Approximate values: calculated results with some random noise added.

We report the approximate r2SCAN meta-GGA E_seg per defect for the C-doped Mo Σ13(320) grain boundary (configuration 2, dopants at both interstitial sites 1 and 2) as -2.64 eV.
This section concerns Ta2C (0001) with a Pt (001) overlayer (remark: this method failed its lab check), whose work of separation W_sep in approximate r²SCAN+rVV10 is about 6.38 J/m2.
In approximate r2SCAN meta-GGA, the energy of the highest-lying transition state in which the impurity atom moves associated with vacancy-mediated gallium diffusion on the rhodium sublattice in Rh is 0.63 eV.
Going by approximate HSE06 + SOC, the conduction band step from the first layer to the second layer for the Zn0.6875Cd0.3125S0.75Se0.25/GaAs1−xSbx (x = 0.1875) heterojunction (substrate: GaAs(110)) (remark: this method failed a lab check: barrier for electrons) should be about 0.2 eV.
As for sample 11 of the contact of amorphous Ti0.50Si0.50 on silicon with Si replaced by As at plane 4, site 1 (4 Si neighbours), the bulk-to-site segregation energy with approximate r²SCAN (VASP, relaxed, k points: 6) comes out at -0.17 eV.
For the E(solute at interface) − E(solute in bulk GaN) for Cd in place of Ga or In at the interface of In0.25Ga0.75N on GaN(0001) (2.85×10¹⁴ per cm²) (remark: a nearly equal site gives another shift), the approximate HSE06 hybrid DFT value is about -0.15 eV.
Method: approximate HSE06 hybrid DFT; property: pair binding energy (neutral pair from neutral constituents, energy released on pairing); structure: interstitial hydrogen neighboring antisite nitrogen on the oxygen sublattice (H_{i}–N_{O}) in Si2N2O (Cmc2_1, No. 36); value: 5.3 eV.
The approximate r2SCAN meta-GGA relative energy when substituting for Si in the 5th Si atomic layer (main interface site = 0) for an interfacial Be_Ge or Be_Si defect in the Si0.75Ge0.25/Si(110) heterostructure (1.19·10¹⁴ at./cm²) (remark: the alloy is an ordered stand-in) is 0.3 eV.
If approximate r²SCAN+rVV10 with HSE06 band edges is used for a MgAl2Se4 (0001) (R-3m)/AgGaS2 (101) (I-42d) heterostructure, the resulting valence band step from the substrate to the film is about 0.53 eV.
